Surrogate-model predictions (not simulated directly):

With ML-r2SCAN+rVV10, we obtain for Ba9Bi2Te6 in P21/c an electron band mass of 0.51 m₀.

With ML-r2SCAN+rVV10, we obtain for KY2CuS4 in Cmcm an electron band mass of 0.68 m₀.

With ML-r²SCAN, we obtain for CaSc2CuO5 in C2/c an electron band mass of 8.6 m₀.

With ML-r2SCAN+U, we obtain for Mn3B7O13F in R3c an electron band mass of 0.79 m₀.

With ML-r2SCAN+rVV10, we obtain for CsK2Ca2Cl7 in P2/m an electron band mass of 0.51 m₀.

Calculations on SrAsH in R3m with ML-r²SCAN yield an electron band mass of 0.38 m₀.

Calculations on BaThAs2 in R-3m with ML-r2SCAN+rVV10 yield an electron band mass of 0.29 m₀.

With ML-HSE06 with spin-orbit coupling where it matters, over all directions, we obtain for Ni2Ti3O8 in P63mc an electron band mass of 3.2 m₀.